According to ML-r2SCAN meta-GGA, the (331) surface plane of Zn2AlGa (space group Fm-3m, cubic) has a γ_surf of 0.6 J/m².

According to ML-r2SCAN meta-GGA, the (110) surface plane of Zr2GaSi (space group Amm2, orthorhombic) has a γ_surf of 1.8 J/m².

According to ML-r²SCAN+rVV10, the (131) surface plane of KSn3Te4 (space group Cmmm, orthorhombic) has a γ_surf of 0.3 J/m².

According to ML-r2SCAN meta-GGA, the (100) surface plane of Mg14ZnSi (space group Amm2, orthorhombic) has a γ_surf of 0.7 J/m².